Note: every value here is a machine-learned estimate of the named method's result; none was calculated or measured. Some random noise has been added.

The ML-predicted r2SCAN prediction for the segregation energy (energy change on moving the dopant from inside the semiconductor to its most stable interface site) of one As atom in place of a host Ge atom in the interfacial region of TaC/Ge(110) (remark: an idealized interface) is about -1.20 eV.
Here the segregation energy (dopant energy at the best interface site minus that inside the semiconductor) for Co at an interstitial site at the junction of Au2Ga and Si(110) (remark: an idealized interface) is given by ML-predicted r2SCAN as -1.1 eV.
Density functional theory with ML-predicted r2SCAN puts the energy of segregation (dopant at the optimal interface site minus dopant in the semiconductor) for a single Ru interstitial placed at the Pd2Ge (Fe2P type)-on-Si(111) interface (remark: an idealized interface) at -1.81 eV.
As for amorphous HfTiO4 on Si(001) with the Te-on-Si substitution at the interface (remark: an idealized interface; a learned potential made the glass), the dopant segregation energy (best interface site relative to the semiconductor interior, negative if the interface is preferred) with ML-predicted r2SCAN comes out at -1.4 eV.
If you need the energy of segregation (dopant at the optimal interface site minus dopant in the semiconductor) for an interstitial Hf atom at the junction of Zr2Si and SiGe(110) (remark: an idealized interface), ML-predicted r2SCAN gives -2.17 eV.
Note that the ML-predicted r2SCAN best-site segregation energy for Nb at an interstitial site in the interfacial region of amorphous La0.6Sc0.4O1.5/SiGe(001) (remark: an idealized interface; a learned potential made the glass) is about -1.5 eV.
